Estimates, from a fitted model

For each compound: ML-estimated energy gap [eV]; ML-estimated bulk modulus [GPa]; ML-estimated highest phonon frequency ω_max [cm⁻¹]; ML-estimated Debye temperature [K]; ML-estimated hardness [GPa]
KFe2I3O13 [Ima2]: 2.14, 49.5, 860, 290, 3.82
BAsO₃: 4.86, 26.0, 1249, 340, 4.08
CsSnCl₂.₂₈Br₀.₇₂: 2.49, 19.5, 118, 160, 0.54
KInMo2O6: 1.24, 155, 762, 470, 8.7
K₃Nd₃Mg₂Te₈: 2.09, 25.1, 197, 170, 1.36
CeGaV₂O₈: 2.08, 115, 942, 410, 7.5
KBa₂Sb₃O₁₀: 3.38, 110, 804, 420, 6.9
Cu₃Al₂O₆ [Pnnm]: 2.18, 154, 747, 560, 9.0
Zr₀.₉₈Ti₀.₀₂S₀.₂₉Se₁.₇₁: 1.02, 37.3, 304, 220, 1.88
Cs₃Sb₀.₅Bi₁.₅Br₉: 2.47, 13.2, 203, 120, 0.58
Ba0.98Cd0.02Se: 3.49, 41.1, 120, 200, 1.35
AsSb₀.₃P₀.₇Pt: 0.33, 203, 390, 370, 11.7
Rb₄Ag₆S₅: 1.91, 29.3, 266, 180, 0.64
CsAgCeS₃: 1.85, 31.1, 333, 190, 1.79
Te₀.₉₉Ga₀.₀₁O₃: 3.17, 101, 851, 520, 8.8
CdCaSn₂As₄: 0.66, 52, 258, 210, 2.89